Approximate values from a learned model for known or invented materials (not simulated directly):

Task: estimate the ML-r2SCAN+rVV10 with HSE06 band edges result for the NbS2–ML MoSe2 interface (remark: this method failed a lab check).
Answer: φBn 1.76 eV